Estimates from a network trained on simulations for possibly hypothetical materials:

ML-r2SCAN+U gives Ti5Mn3CaSr7O24 (No. 8) a gap to the next-higher conduction band in the same spin channel of 0.08 eV.
ML-r²SCAN gives Ta9Mn2V3B16Mo6 (No. 14) a mass density of 11.3 g cm⁻³.